# Values estimated by a neural network for materials that may not exist (not first-principles results)

Fr2PuCl6 [P-3m1] / ML-r2SCAN+U+rVV10 / hole effective mass m_p*: 6 m₀
CdAl₂Te₂Se₂ [C2] / ML-r2SCAN+rVV10 / hole effective mass m_p*: 0.8 m₀